Estimates for ideal, clean interfaces

Calculations on Pb(001) on MoB(110) (α-MoB structure) with ML-predicted r2SCAN+rVV10 (remark: this method has passed no lab check, and failed one on pairs that react) yield a work of separation of 1.6 J/m².

With ML-predicted r2SCAN+rVV10, we obtain for Pnma SrGd2O4(001) on P-3m1 Ba3MgNb2O9(11-20) a work of separation of 2 J/m².

With ML-predicted r2SCAN+rVV10, we obtain for tantalum(110)/hafnium disilicide (101) (remark: this method has passed no lab check, and failed one on pairs that react) a work of separation of 4.1 J/m².

Calculations on the Cmcm hafnium digermanide (010)/F-43m NdPdBi(110) interface with ML-predicted r2SCAN+rVV10 (remark: this method failed a lab check: work of separation) yield a work of separation of 2 J/m².

With ML-predicted r2SCAN+rVV10, we obtain for the Fm-3m hafnium carbide (100)/P-3m1 CaMg2Sb2(0001) interface (remark: this method failed a lab check: work of separation) a work of separation of 0.9 J/m².

Calculations on the I4/mcm copper dialuminide (211)/Fm-3m scandium antimonide (100) interface with ML-predicted r2SCAN+rVV10 yield a work of separation of 1.3 J/m².

With ML-predicted r2SCAN+rVV10, we obtain for the Pm-3m HoTl(100)/C2/m Hf2Te(001) interface a work of separation of 1.9 J/m².

Calculations on the Fm-3m gold(100)/Pm-3m HfRu(100) interface with ML-predicted r2SCAN+rVV10 yield a work of separation of 4.2 J/m².

With ML-predicted r2SCAN+rVV10, we obtain for the Im-3m molybdenum(111)/Fm-3m sodium chloride (100) interface (remark: this method failed a lab check: work of separation) a work of separation of 0.7 J/m².

Calculations on the Pm-3m MgAu(100)/Fm-3m calcium oxide (100) interface with ML-predicted r2SCAN+rVV10 (remark: this method failed a lab check: work of separation) yield a work of separation of 1.6 J/m².

With ML-predicted r2SCAN+rVV10, we obtain for the Pm-3n Mo3Ge(110)/R-3c aluminum fluoride (11-20) interface (remark: this method failed a lab check: work of separation) a work of separation of 0.9 J/m².

With ML-predicted r2SCAN+rVV10, we obtain for C2/m TaSb2(20-1) on P63/mmc AuSn(0001) a work of separation of 1.7 J/m².

Calculations on the P4_2/mnm ruthenium dioxide (110)/Immm Nb3B4(001) interface with ML-predicted r2SCAN+rVV10 yield a work of separation of 5 J/m².

Calculations on the Pm-3m TbMg(111)/R-3 CaMgC2O6(10-11) interface with ML-predicted r2SCAN+rVV10 (remark: this method failed a lab check: work of separation) yield a work of separation of 1 J/m².

Calculations on the Pnma nickel monosilicide (011)/Pm-3m TmTl(110) interface with ML-predicted r2SCAN+rVV10 yield a work of separation of 2.7 J/m².

Calculations on the Fd-3m YRh2(111)/R-3c lanthanum aluminate (10-11) interface with ML-predicted r2SCAN+rVV10 (remark: this method failed a lab check: work of separation) yield a work of separation of 2.2 J/m².

With ML-predicted r2SCAN+rVV10, we obtain for P63/mmc Pt2B(10-10) on Fm-3m NaBr(100) (remark: this method failed a lab check: work of separation) a work of separation of 0.4 J/m².

With ML-predicted r2SCAN+rVV10, we obtain for barium(110)/dimolybdenum nitride (001) (remark: this method has passed no lab check, and failed one on pairs that react) a work of separation of 1.6 J/m².

Calculations on the Fm-3m nickel(100)/Pbam Bi2Al4O9(001) interface with ML-predicted r2SCAN+rVV10 (remark: this method failed a lab check: work of separation) yield a work of separation of 1.1 J/m².

With ML-predicted r2SCAN+rVV10, we obtain for the P6_222 tantalum digermanide (10-11)/R-3m thallium antimony telluride (11-20) interface (remark: this method failed a lab check: work of separation) a work of separation of 1 J/m².

With ML-predicted r2SCAN+rVV10, we obtain for the P-31m ditantalum nitride (10-10)/F-43m beryllium selenide (100) interface (remark: this method failed a lab check: work of separation) a work of separation of 2.7 J/m².

Calculations on the P2_1/c lanthanum tantalate (100)/R-3 zinc hexafluorostannate (01-12) interface with ML-predicted r2SCAN+rVV10 yield a work of separation of 0.6 J/m².

With ML-predicted r2SCAN+rVV10, we obtain for the Pnma nickel monosilicide (111)/P6_3/mmc cobalt(10-10) interface a work of separation of 4.2 J/m².

With ML-predicted r2SCAN+rVV10, we obtain for the Cmcm FeAl6(100)/P6_3/mmc chromium aluminum carbide (10-10) interface a work of separation of 2.1 J/m².